ML-r²SCAN+rVV10 predicts that a (1 1 2)-oriented surface of CaPdGa4 in Cmcm, orthorhombic has a surface energy γ of 1.08 J/m2.